Estimates, from a fitted model

# ML-estimated point of fusion [K]; ML-estimated room-temperature thermal conductivity [W/mK]; ML-estimated volume per atom [Å³/atom]
K2TcZn2I6Cl4: 643 0.56 34.5
La7GdAl2S15: 1730 1.03 23.9
SI4O: 383 0.96 36.2
Ba2K6Sn5As6S22: 905 0.75 27.4
Rb2HfCl6: 1057 0.88 29.1
gold triiodide: 504 0.71 37.5
Li6HgTe3Cl20: 604 0.55 24.5
barium ozonide: 607 1.08 15.70
Tm2Ti2Pb3O13: 1587 1.82 12.44
KNbIn5: 971 18.3 26.0
Li2Zn3O4: 1615 8.3 10.81
CeTi2C3: 2567 16.7 12.76
P4IrSe6S2: 765 3.12 24.0
LiPCO: 706 5.9 15.63
RuGeO4 [I41/a]: 1434 10.4 9.92
CeCo3AgPt5: 1528 21.8 15.66